Surrogate-model predictions

4H-silicon carbide (P6₃mc), F replacing Si adjacent to O in an interstitial position (F_{Si}–Oᵢ) by ML-estimated HSE06 hybrid DFT -> binding energy (positive if they attract) (F_Si(+1) + O_i(0) → F_Si–O_i(+1)) 3.57 eV
monoclinic HfO2 (P21/c), S on O's site next to interstitial Be by ML-predicted HSE06 hybrid DFT -> binding energy (positive if they attract) (between neutral defects) 0.45 eV